Predictions of a model fitted to DFT for possibly hypothetical materials

Q: What does ML-r2SCAN meta-GGA give for ZnGa2Se4(20-21) (P-3m1)?
A: The ionisation energy is 5.33 eV.